| Compound | Space group | System | Method | Remark | Result |
|---|---|---|---|---|---|
| monoclinic Ra$_6$Hf$_5$TiO$_{18}$ | C2/m | - | ML-r²SCAN | - | modulus of elasticity in shear 105 GPa |
| amorphous Si72Y28 oxynitride with 14% N | - | - | ML-r²SCAN | a learned potential made the glass | predicted band gap including tail states 3.95 eV |
| SrRuTaAs2 | I-4m2 | - | ML-r²SCAN | - | predicted E$_{gap}$ 0.00 eV |
| Nb | Im-3m | dilute Al solute | ML-r²SCAN | - | E$_{sol}$ relative to the pure solute element -0.75 eV |
| ScAlCO (01-12)/Y$_6$WO$_{12}$ (01-12) heterostructure | - | - | ML-r2SCAN+rVV10 with HSE06 band edges | - | barrier height for holes going from ScAlCO to Y$_6$WO$_{12}$ 3.71 eV |
| orthorhombic Cu$_2$Ga$_2$O$_5$ | Pna2$_1$ | neutral vacancy on the Cu sublattice, Cu-rich limit | ML-r²SCAN | - | E$_f$ 2.46 eV |
| NbC (100)–1L-SnS$_2$ interface | - | - | ML-r2SCAN+rVV10 | - | unrelaxed work of adhesion 1.09 J/m² |
| rhombohedral TmTa$_2$Fe$_9$ (10-11) surface | R-3m | - | ML-r2SCAN+rVV10 | - | work function 3.80 eV |
| In5Ti | P-3m1 | - | ML-r²SCAN | - | plasma frequency ω$_p$ 4.48 eV |
| orthorhombic Dy$_2$Ge$_6$Se$_9$ | Pmmm | - | ML-HSE06 | 4f levels left out | predicted E$_{gap}$ 0.71 eV |
| La3BaTe2 | Immm | (105) surface | ML-r2SCAN+rVV10 | - | surface energy 0.65 J/m² |
| P3121 BeF2(10-10) on Fdd2 PtF4(100) | - | - | ML-r2SCAN+rVV10 | this method failed a lab check | W$_{sep}$ 1.29 J/m² |
| monoclinic GdSb$_2$O$_4$I | P2$_1$/c | - | ML-HSE06 | - | predicted E$_{gap}$ 2.72 eV |
| monoclinic AgGaSn$_2$Se$_6$ | Cc | - | ML-HSEsol | - | high-frequency dielectric constant ε$_∞$ 6.51 |
| rhombohedral CaPoO$_3$ | R3c | temperature: 300 | ML-r²SCAN | - | r2SCAN-BTE orientationally averaged lattice thermal conductivity at room temperature in the isotopically pure limit 3.01 W m⁻¹ K⁻¹ |
| BaCaGa4O8 | Imm2 | - | ML-r²SCAN | - | bulk modulus B 94 GPa |
| monoclinic GdClF$_2$ | P2$_1$/m | - | ML-r²SCAN | - | formation energy from the elements -3.80 eV atom⁻¹ |
| orthorhombic magnesium titanate (MgTiO$_3$) | Pnma | - | ML-HSE06 | - | predicted E$_{gap}$ 4.10 eV |
| Ti$_6$O (0001) on As$_2$Te$_3$ (100) | - | - | ML-r2SCAN+rVV10 with HSE06 band edges | this method failed a lab check | n-type Schottky barrier height 0.21 eV |
| a-Si$_{0.89}$Ti$_{0.11}$O$_{0.938}$N$_{0.708}$ | - | - | ML-r²SCAN | a learned potential made the glass | low-frequency dielectric constant 7.10 |
| orthorhombic LaNiZn$_2$ (110) surface | Cmmm | - | ML-r²SCAN | - | work function 3.12 eV |
| InScO3 | Ibca | interstitial In | ML-r2SCAN with HSE06 band edges | further charges may be stable | acceptor ionization energy (0/−1) 3.96 eV |
| Mn2CoC6Br6N6 | C2/m | - | ML-r2SCAN+rVV10 and HSE06 | - | high-frequency dielectric constant ε$_∞$ 3.05 |
| SrGaCu2Te4 | R-3m | - | ML-r²SCAN | - | modulus of elasticity in shear 17.5 GPa |